Sr3BN3 [P63/mmc], Sr migration by the vacancy mechanism, charge: 2, path: the easiest | ML-r²SCAN on a learned potential's paths | diffusion energy barrier 0.97 eV
(010) intermetallic HoRhPt surface [Pnma] | ML-r2SCAN meta-GGA | workfunction 3.96 eV